ZnCuB2Rh2 in Ima2 was studied in ML-HSE06, where its predicted energy band gap equals 0.00 eV. a-SiO2/a-HfO2 (oxide layer: 75% P + 25% Li) was studied in ML-r²SCAN (remark: a learned potential made the glass; this method failed a lab check; the HfO2 is largely crystalline), where its Vth change equals -0.706 V. glassy Zn-Te-Se (32 at.% Te and 10 at.% Se, balance Zn) was studied in ML-r²SCAN+rVV10 (remark: a learned potential made the glass), where its Young's modulus of elasticity equals 44.1 GPa. a R-3 In6WO12(0001)/P4/nmm NdOCl(001) heterostructure was studied in ML-r²SCAN+rVV10 with HSE06 band edges (remark: 4f levels left out), where its barrier height for holes going from In6WO12 to NdOCl equals -0.10 eV. Within ML-r²SCAN, a dilute Sb solute in Cr in Im-3m is found to have an enthalpy of dissolution of the solute from its elemental form of 1.21 eV. Sr diffusion via vacancies in HoSr3 in Pm-3m, no. 221 (path: the easiest) was studied in ML-r²SCAN on a learned potential's paths, where its migration energy barrier equals 0.37 eV. the BAs(001)–Pt3Pb interface was studied in ML-r²SCAN with HSE06 band edges (remark: this method failed a lab check), where its n-type Schottky barrier equals 1.34 eV. Ga3Ge in Pm-3m was studied in ML-r²SCAN+rVV10, quasi-harmonic to first order, where its mean linear thermal expansion coefficient at 300 K from r2SCAN equals 26.1 ×10⁻⁶ K⁻¹. Within ML-r²SCAN+U, the neutral Bi vacancy (V_Bi) in Ca2LaBiO6 in P21/c, no. 14 (Bi-rich limit) is found to have a formation energy of 8.41 eV. Ni4MnO5 in R-3m, no. 166 (T/K = 300) was studied in ML-r²SCAN+U, where its monoisotopic lattice thermal conductivity equals 14.7 W m-1 K-1. Within ML-r²SCAN, Hf7Mn5Nb4Cr3Pd3 in P-6m2 (remark: without LO-TO splitting) is found to have a highest Γ-point phonon frequency of 313 1/cm. Within ML-r²SCAN+rVV10 with HSE06 band edges, Fm-3m CdF2(110) on R-3 TiNb3O6(11-20) is found to have a barrier height for holes going from CdF2 to TiNb3O6 of -4.49 eV.